Formula & Space group & Theory & Modulus of rigidity (G) [GPa] \\
\hline
N3SO2In & Cc & ML-r²SCAN+rVV10 & 18 \\
HfTa2CoGe3 & Cmcm & ML-r2SCAN & 105 \\